Machine-learning estimates, not calculations

{"compound": "Zr5Te4(100)/RbErO2(10-14)", "method": "ML-predicted r2SCAN+rVV10", "remark": "this method failed a lab check: work of separation", "work of separation [J m⁻²]": 0.5}
{"compound": "fcc Co(100)/MnAl(001)", "method": "ML-predicted r2SCAN+rVV10", "work of separation [J m⁻²]": 4.5}
{"compound": "PdSb2(100)/YPd3(100)", "method": "ML-predicted r2SCAN+rVV10", "work of separation [J m⁻²]": 2.6}
{"compound": "Ti2GaN(0001)/fcc Co(111)", "method": "ML-predicted r2SCAN+rVV10", "work of separation [J m⁻²]": 5.3}
{"compound": "Pnma PbCl2(100) on P42/mnm GeO2(100)", "method": "ML-predicted r2SCAN+rVV10", "work of separation [J m⁻²]": 0.5}
{"compound": "Mo-terminated Mo3Si(001) (A15 type) covered by W(110)", "method": "ML-predicted r2SCAN+rVV10", "remark": "this method has passed no lab check, and failed one on pairs that react", "work of separation [J m⁻²]": 4.5}
{"compound": "PdGe(011)/Ta2B(101)", "method": "ML-predicted r2SCAN+rVV10", "work of separation [J m⁻²]": 3.9}
{"compound": "Ba2CaWO6(112)/UO3(110)", "method": "ML-predicted r2SCAN+rVV10", "work of separation [J m⁻²]": 2}
{"compound": "VH2(111)/SrO(100)", "method": "ML-predicted r2SCAN+rVV10", "remark": "this method failed a lab check: work of separation", "work of separation [J m⁻²]": 0.7}
{"compound": "Pm-3m YbHg(111) on Fm-3m Li2O(111)", "method": "ML-predicted r2SCAN+rVV10", "remark": "this method failed a lab check: work of separation", "work of separation [J m⁻²]": 0.6}
{"compound": "PdP2O6(010)/SrS(100)", "method": "ML-predicted r2SCAN+rVV10", "work of separation [J m⁻²]": 0.7}
{"compound": "SiSe2(010)/CuCrO2(1-102)", "method": "ML-predicted r2SCAN+rVV10", "work of separation [J m⁻²]": 0.5}
{"compound": "CaCl2(010)/Mg3Nb6O11(0001)", "method": "ML-predicted r2SCAN+rVV10", "work of separation [J m⁻²]": 0.7}
{"compound": "Pm-3m MgAg(111) on Fd-3m ZrMo2(111)", "method": "ML-predicted r2SCAN+rVV10", "work of separation [J m⁻²]": 3}
{"compound": "Ti(0001)/BaAg5(0001)", "method": "ML-predicted r2SCAN+rVV10", "work of separation [J m⁻²]": 3.1}
{"compound": "Y2C(10-14)/TiAl3(112)", "method": "ML-predicted r2SCAN+rVV10", "work of separation [J m⁻²]": 2.2}
{"compound": "TiTc(110)/ZrSi2(001)", "method": "ML-predicted r2SCAN+rVV10", "work of separation [J m⁻²]": 4}
{"compound": "P42/mnm TaO2(100) on Pm-3n Nb3Ge(110)", "method": "ML-predicted r2SCAN+rVV10", "work of separation [J m⁻²]": 2.3}
{"compound": "TiO2(110) [P42/mnm]/ZnF2(110)", "method": "ML-predicted r2SCAN+rVV10", "work of separation [J m⁻²]": 0.5}
{"compound": "Cd(10-10)/Bi2S3(100)", "method": "ML-predicted r2SCAN+rVV10", "remark": "this method failed a lab check: work of separation", "work of separation [J m⁻²]": 0.6}
{"compound": "Sr2Si(001)/SiO2(101) [P41212]", "method": "ML-predicted r2SCAN+rVV10", "work of separation [J m⁻²]": 2.9}
{"compound": "MoB2(01−12) (rhombohedral MoB2 type) covered by V(110)", "method": "ML-predicted r2SCAN+rVV10", "remark": "this method has passed no lab check, and failed one on pairs that react", "work of separation [J m⁻²]": 5.4}
{"compound": "Pr(0001)/Ca3SiO(100)", "method": "ML-predicted r2SCAN+rVV10", "remark": "this method failed a lab check: work of separation", "work of separation [J m⁻²]": 1.1}
{"compound": "Cs2S3(110)/PrNbO4(22-1)", "method": "ML-predicted r2SCAN+rVV10", "work of separation [J m⁻²]": 0.6}
{"compound": "Mo2C(101) (ζ-Fe2N type) covered by CoAl(110)", "method": "ML-predicted r2SCAN+rVV10", "remark": "this method has passed no lab check, and failed one on pairs that react", "work of separation [J m⁻²]": 3.7}
{"compound": "Cu2ZnGeS4(110)/Y2Ti2O7(100)", "method": "ML-predicted r2SCAN+rVV10", "work of separation [J m⁻²]": 0.7}
{"compound": "Pm-3n Nb3Pt(100) on Imm2 Cu2GeTe3(101)", "method": "ML-predicted r2SCAN+rVV10", "work of separation [J m⁻²]": 3.2}
{"compound": "Pm-3m YMg(100) on P21/c Ca3WO6(10-1)", "method": "ML-predicted r2SCAN+rVV10", "remark": "this method failed a lab check: work of separation", "work of separation [J m⁻²]": 1.9}
{"compound": "CoAl(100)/ScTe(10-11)", "method": "ML-predicted r2SCAN+rVV10", "work of separation [J m⁻²]": 4.1}
{"compound": "Pnnm NiSb2(101) on Pm-3m ScAl3(100)", "method": "ML-predicted r2SCAN+rVV10", "work of separation [J m⁻²]": 1.8}
{"compound": "Si3Ge(210) [diamond structure (310)]/BeAl2O4(100)", "method": "ML-predicted r2SCAN+rVV10", "work of separation [J m⁻²]": 1.8}
{"compound": "CaO(110) (rock salt type) covered by CoAl(110)", "method": "ML-predicted r2SCAN+rVV10", "remark": "this method failed a lab check: a work of adhesion's change between two substrates", "work of separation [J m⁻²]": 1.5}